Estimates, from a fitted model

# ML-estimated volume per atom [Å³ per atom]; ML-estimated modulus of rigidity [gigapascals]; ML-estimated formation enthalpy [eV/atom]; ML-estimated melting temperature [K]; ML-estimated Debye characteristic temperature [kelvins]
ZnFe = 12.98 52 -0.04 1308 370
RbGdH2Se2O9 = 14.52 17.9 -1.7 889 270
Al15 Nd3 O37 Ti5 = 10.18 99 -3.4 1928 720
Nd1 Ru1 S8 Tm3 = 20.6 38.8 -1.9 1700 280
Zn0.08Co0.92H12Pt2O6F6 = 9.50 15.9 -1.3 517 310
Er4 Mn1 S8 = 21.7 35.2 -2.1 1728 270
Cl4 Cs2 In1 [I4/mmm] = 35.6 6.1 -1.9 739 140
CdN2F8 = 14.23 7.0 -1.0 348 190